Estimated by a model fitted to DFT

Within ML-predicted r2SCAN+rVV10, BN (100) [F-43m] with a Rh (110) [Fm-3m] overlayer (remark: this method failed a lab check: work of separation) is found to have a work of separation of 3.4 J/m².
Within ML-predicted r2SCAN+rVV10, Im-3m Nb(110) on Cmc21 WP2(111) is found to have a work of separation of 4.06 J/m².
Within ML-predicted r2SCAN+rVV10, P63/mmc Tc(10-11) on P6/mmm AlB2(0001) is found to have a work of separation of 4.92 J/m².
Within ML-predicted r2SCAN+rVV10, MgSiAs₂ (101) [I-42d] with a NiMnSb (110) [F-43m] overlayer (remark: this method failed a lab check: work of separation) is found to have a work of separation of 1.38 J/m².
Sr (111) in contact with YAlO₃ (010) (orthorhombic perovskite type) was studied in ML-predicted r2SCAN+rVV10 (remark: this method failed a lab check: a work of adhesion's change between two substrates), where its work of separation equals 2.39 J/m².
Within ML-predicted r2SCAN+rVV10, Ba₂ZnAs₂ (010) [Ibam] with a V₃B₄ (001) [Immm] overlayer (remark: this method failed a lab check: work of separation) is found to have a work of separation of 1.42 J/m².
MoO₃ (100) [Pnma] with a MgAu (111) [Pm-3m] overlayer was studied in ML-predicted r2SCAN+rVV10 (remark: this method failed a lab check: work of separation), where its work of separation equals 1.73 J/m².
Within ML-predicted r2SCAN+rVV10, Cu₃Au (111) in contact with Li-terminated LiAlO₂ (101) (γ-LiAlO2 type) (remark: this method failed a lab check: a work of adhesion's change between two substrates) is found to have a work of separation of 0.64 J/m².
Ca₄Bi₂O (001) [I4/mmm] with a LaCd (100) [Pm-3m] overlayer was studied in ML-predicted r2SCAN+rVV10 (remark: this method failed a lab check: work of separation), where its work of separation equals 0.88 J/m².
Within ML-predicted r2SCAN+rVV10, C (111) [Fd-3m] with a ScPdSb (110) [F-43m] overlayer is found to have a work of separation of 3.6 J/m².
Sb (0001) in contact with Li₃PO₄ (010) (lithiophosphate type) was studied in ML-predicted r2SCAN+rVV10 (remark: this method failed a lab check: a work of adhesion's change between two substrates), where its work of separation equals 0.26 J/m².
Co₂Si (101) [Pnma] with a SrMg (110) [Pm-3m] overlayer was studied in ML-predicted r2SCAN+rVV10, where its work of separation equals 2.6 J/m².
Pbcn CaB2O4(001) on P-3m1 CaMg2Bi2(0001) was studied in ML-predicted r2SCAN+rVV10, where its work of separation equals 0.57 J/m².
Within ML-predicted r2SCAN+rVV10, P4/mbm Hf3Si2(100) on P4/mmm TlAlF4(001) (remark: this method failed a lab check: work of separation) is found to have a work of separation of 1.36 J/m².
Within ML-predicted r2SCAN+rVV10, CuPd (110) in contact with CoSi (001) (FeSi type) (remark: this method has passed no lab check, and failed one on pairs that react) is found to have a work of separation of 3.63 J/m².
BeS (110) [F-43m] with a MgCu₂ (110) [Fd-3m] overlayer was studied in ML-predicted r2SCAN+rVV10 (remark: this method failed a lab check: work of separation), where its work of separation equals 1.05 J/m².
Within ML-predicted r2SCAN+rVV10, Sr₄As₂O (101) [I4/mmm] with a Pt (111) [Fm-3m] overlayer (remark: this method failed a lab check: work of separation) is found to have a work of separation of 2.2 J/m².
Within ML-predicted r2SCAN+rVV10, Cu₂CdSnTe₄ (001) [I-42m] with a CaSe (100) [Fm-3m] overlayer is found to have a work of separation of 0.61 J/m².
Ti₃InN (100) [Pm-3m] with a ZrTe₂ (0001) [P-3m1] overlayer was studied in ML-predicted r2SCAN+rVV10, where its work of separation equals 1.17 J/m².
Within ML-predicted r2SCAN+rVV10, TbAs (100) [Fm-3m] with an Y₂C₃ (100) [I-43d] overlayer is found to have a work of separation of 1.55 J/m².
Within ML-predicted r2SCAN+rVV10, LiPd (10-11) [P-6m2] with a PdCoO₂ (01-12) [R-3m] overlayer is found to have a work of separation of 2.35 J/m².
Cmcm YSi(111) on Pnma Cr3C2(100) was studied in ML-predicted r2SCAN+rVV10, where its work of separation equals 3.22 J/m².
Within ML-predicted r2SCAN+rVV10, Fe (100) [Im-3m] with a Sn (101) [I4₁/amd] overlayer is found to have a work of separation of 3.01 J/m².
VIr₃ (100) [Pm-3m] with an Y₂BiO₂ (001) [I4/mmm] overlayer was studied in ML-predicted r2SCAN+rVV10, where its work of separation equals 3.86 J/m².
TiRe (100) [Pm-3m] with a Zr₃Te (110) [I-4] overlayer was studied in ML-predicted r2SCAN+rVV10, where its work of separation equals 5.37 J/m².
Within ML-predicted r2SCAN+rVV10, YVO₄ (100) [I4₁/amd] with a Rb₂TeCl₆ (111) [Fm-3m] overlayer is found to have a work of separation of 0.52 J/m².
Within ML-predicted r2SCAN+rVV10, PdGa (100) [P2₁3] with a CoSi₂ (110) [Fm-3m] overlayer is found to have a work of separation of 2.48 J/m².
Pnma CaTiO3(001) on Pnma CaSnO3(100) was studied in ML-predicted r2SCAN+rVV10, where its work of separation equals 3 J/m².
Ga₂O₃ (10-11) [R-3c] with an YRh₂ (110) [Fd-3m] overlayer was studied in ML-predicted r2SCAN+rVV10 (remark: this method failed a lab check: work of separation), where its work of separation equals 2.79 J/m².
Ba₂PdF₆ (100) [Cmce] with a Mo₂N (001) [I4₁/amd] overlayer was studied in ML-predicted r2SCAN+rVV10 (remark: this method failed a lab check: work of separation), where its work of separation equals 1.43 J/m².
SiGe (110) [F-43m] with a Mg₂NF (101) [I4₁/amd] overlayer was studied in ML-predicted r2SCAN+rVV10, where its work of separation equals 0.76 J/m².
Within ML-predicted r2SCAN+rVV10, YPo (100) [Fm-3m] with a NbP (101) [I4₁md] overlayer is found to have a work of separation of 2.39 J/m².